Crystal  Symmetry  Method  Result
BaAu₂SnSe₄  I222, orthorhombic  ML-r²SCAN  high-frequency dielectric constant ε∞ 7.2
LiAgIn₂Se₄  P2/m, monoclinic  ML-HSE06+D3  formation energy -0.7 eV/atom
InGaAs₂(001)–Ag₃In interface  -  ML-r²SCAN  energy per unit interface area 0.6 J m-2
ZnSe(001)–Ti₂AlC interface  -  ML-r²SCAN  energy per unit interface area -0.7 J m-2